| formula | theory | remark | static k value |
|---|---|---|---|
| amorphous Hf0.48Al0.37La0.15O1.61N0.08 | ML-r²SCAN | a learned potential made the glass | 17 |
| amorphous TeO2-BaO-TiO2 (molar ratio 53:39:8) | ML-r²SCAN | a learned potential made the glass | 14 |
| amorphous Bi71Sn29 oxide | ML-r²SCAN | a learned potential made the glass | 23 |
| amorphous Si69B21Li6Sb4 oxide | ML-r²SCAN | a learned potential made the glass | 4.2 |
| amorphous MgO-B2O3 (molar ratio 72.6:27.4) | ML-r²SCAN | a learned potential made the glass | 8 |
| amorphous Bi2O3-SiO2-TiO2 (molar ratio 30.7:57.5:11.8) | ML-r²SCAN | a learned potential made the glass | 15 |
| amorphous BaO-SiO2 (molar ratio 50:50) | ML-r²SCAN | a learned potential made the glass | 11 |
| amorphous Si67Mg33 oxynitride with 56% N | ML-r²SCAN | a learned potential made the glass | 9 |
| amorphous GeO2-doped HfO2 (20 mol% GeO2) | ML-r²SCAN | a learned potential made the glass | 16 |
| amorphous Te51Si29Hf20 | ML-r²SCAN | a learned potential made the glass | 15 |
| amorphous S47Te34La19 | ML-r²SCAN | a learned potential made the glass | 25 |
| amorphous Sr0.42P0.27B0.18Si0.13O0.78N0.56 | ML-r²SCAN | a learned potential made the glass | 10 |
| amorphous HfO2-doped SiO2 (12 mol% HfO2) | ML-r²SCAN | a learned potential made the glass | 4.6 |
| amorphous Si54Al39B7 oxide | ML-r²SCAN | a learned potential made the glass | 5.0 |
| amorphous S64Ge31Te5 | ML-r²SCAN | a learned potential made the glass | 6.4 |
| amorphous Nb2O5-TeO2-GeO2-Al2O3 (molar ratio 30.2:47:18.8:4) | ML-r²SCAN | a learned potential made the glass | 20 |
| amorphous B85Ta15 oxide | ML-r²SCAN | a learned potential made the glass | 5.4 |
| amorphous Si59W23Nb18 oxide | ML-r²SCAN | a learned potential made the glass | 6.5 |
| amorphous Ge34H66 at 2.042 g/cm³ | ML-r²SCAN | a learned potential made the glass | 11 |
| amorphous Si66Ba23Ca11 oxide | ML-r²SCAN | a learned potential made the glass | 8 |
| amorphous HfO2-Nb2O5-SiO2 (molar ratio 61.2:17.6:21.2) | ML-r²SCAN | a learned potential made the glass | 16 |
| amorphous S38Te30Ge17Se15 | ML-r²SCAN | a learned potential made the glass | 12 |
| amorphous SiO2-La2O3-P2O5 (molar ratio 76.5:15.4:8) | ML-r²SCAN | a learned potential made the glass | 8 |
| amorphous Y2O3-Nb2O5-SiO2 (molar ratio 45.8:20.8:33.3) | ML-r²SCAN | a learned potential made the glass | 17 |
| amorphous Ta58Ti21Co21 oxide | ML-r²SCAN | a learned potential made the glass | 20 |
| amorphous Si56P26Al18 oxide | ML-r²SCAN | a learned potential made the glass | 4.2 |
| amorphous Si90Te7Hf3 | ML-r²SCAN | a learned potential made the glass | 15 |
| amorphous GeO2-SnO2-ZnO (molar ratio 49:35:16) | ML-r²SCAN | a learned potential made the glass | 11 |
| amorphous As24Ge15Se61 | ML-r²SCAN | a learned potential made the glass | 9 |
| amorphous SiO2-CaO-Al2O3-B2O3 (molar ratio 46.2:35.5:12.4:5.9) | ML-r²SCAN | a learned potential made the glass | 7.4 |
| amorphous SiO2-B2O3-Bi2O3 (molar ratio 66.7:28:5.3) | ML-r²SCAN | a learned potential made the glass | 4.5 |
| amorphous Si0.62Mg0.2Ta0.11B0.07O1.15N0.45 | ML-r²SCAN | a learned potential made the glass | 8 |